La3Ti7Cr3Ir15O6 (P3, No. 143) | ML-r²SCAN+U | unsigned degree of spin polarisation at E_F: 1.2 %
MnB2O4 (P2_12_12_1, No. 19) | ML-r²SCAN+U | magnetic transition temperature (MFA): 47 K